A fitted model's guesses for real and hypothetical materials.

Q: What does ML-r2SCAN give for PdPo₃Rh₂ (space group P3̄m1)?
A: The density is 11.7 g/cm³.

Task: estimate the ML-r2SCAN result for Ca₅Ge₈Si₈ (space group P3).
Answer: density 3.58 g/cm³